Crystal; Space group; System; Method; Surface energy [J/m2]
triclinic C₆H₁₅NO₂(1-10) surface; P-1; -; ML-r2SCAN+rVV10; 0.14
LiS3; P63/mmc; (0001) surface; ML-PBEsol; 0.16
hexagonal Ge₃BN₃(10-10) surface; P6₃/m; -; ML-r2SCAN; 0.59
trigonal ordered Zr₁.₅Hf₀.₅InC(10-11) surface; P3m1; -; ML-r2SCAN; 1.91
tetragonal IrCo₂Ti(111) surface; P4/mmm; -; ML-r2SCAN+rVV10; 2.68
monoclinic HfInScSe₄(10-1) surface; P2₁/m; -; ML-r2SCAN+rVV10; 0.27
cubic Zn₁₆Co₇Hf₆(100) surface; Fm-3m; -; ML-r2SCAN+rVV10; 2.06
hexagonal ReTaN₂(11-23) surface; P-6m2; -; ML-r2SCAN; 2.09